Estimated by a model fitted to DFT

ML-predicted r2SCAN run on La2O3, Te(O) diffusing via V(O) in charge state +2, hexagonal finished: migration barrier = 2.11 eV
surrogate HSE06 run on 3C-SiC in F-43m, As substituting for C paired with B at a site normally held by C at nearest-neighbour distance (remark: shallow levels aren't counted) finished: +1/0 ionization level above the VBM = 0.48 eV
ML-r2SCAN run on wurtzite BeO, vacancy-assisted Nb on Be sites (with V_Be) in charge state -1 finished: migration barrier = 2.47 eV
surrogate HSE06 run on theta-Al2O3 in C2/m, nearest-neighbour configuration of Cu at an interstitial site and the O monovacancy finished: binding energy associated with v_O(0) + Cu_i(+1) → v_O–Cu_i(+1) = 1.4 eV
ML-predicted HSE06 run on β-Ga2O3, Mg_Ga-W_Ga complex finished: association energy for Mg_Ga(-1) + W_Ga(+2) → Mg_Ga–W_Ga(+1) = 0.87 eV
surrogate HSE06 run on bulk 2H-WS2, Sr_W-Cu_i pair finished: pair binding energy (Sr_W(-2) + Cu_i(+1) → Sr_W–Cu_i(-1)) = 1.2 eV
surrogate r2SCAN run on MgO in Fm-3m, interstitially diffusing Ni carrying total charge +1, rock-salt finished: migration barrier = 0.26 eV
estimated HSE06 run on diamond-cubic Ge in Fd-3m, Fe_i defect paired with Al at a site normally held by Ge at nearest-neighbour distance finished: stabilization energy of the pair in Al_Ge(-1) + Fe_i(+1) → Al_Ge–Fe_i(0) = 0.55 eV